# Machine-learning estimates for materials that may not exist (not calculations)

We ran ML-r2SCAN+rVV10 with HSE06 band edges on the Ni(111)–monolayer MoS2 interface (remark: this method failed a lab check) and found that its electron injection barrier is 0.77 eV.
We ran ML-r2SCAN on a learned potential's paths on migration of the S vacancy in Ba2SbTaS6 (C2/m, no. 12) (ion charge: -2, path: the easiest) and found that its Em is 0.68 eV.
We ran ML-r2SCAN meta-GGA on the (100) surface of Ca2Pd2Sb (C2/c) and found that its γ_surf is 0.83 J/m^2.
When amorphous SiO2/HfO2 with an oxide layer of 75% Sn and 25% Rb is calculated with ML-r2SCAN meta-GGA (remark: a learned potential made the glass; this method failed a lab check; the HfO2 is largely crystalline), the ΔVT is -0.588 V.
We ran ML-r2SCAN+rVV10 on amorphous Ta2O5-Bi2O3-PbO-TiO2 (molar ratio 54.7:16.2:18.8:10.3) (remark: a learned potential made the glass) and found that its energy of formation from the elements is -2.70 eV atom⁻¹.
We ran ML-r2SCAN meta-GGA on the (100) surface of Ba3PF3 (P21/m) (from the bulk band edges) and found that its VBM depth below vacuum is 2.52 eV.
We ran ML-r2SCAN+rVV10 with HSE06 band edges on face-centered cubic Pt(110)/hexagonal GaS(0001) (remark: this method failed a lab check) and found that its electron injection barrier is 0.77 eV.
When RbNb3O8 (P21/m) is calculated with ML-r2SCAN meta-GGA, the effective mass (holes) is 9.5 m_e.